Machine-learning estimates, not calculations

According to ML-estimated HSE06, a complex of a P-on-Al substitution and a Ga-on-O substitution in alpha-Al2O3 (No. 167) (remark: shallow levels aren't counted) has a (2−/3−) thermodynamic transition level above the valence band edge of 6.47 eV.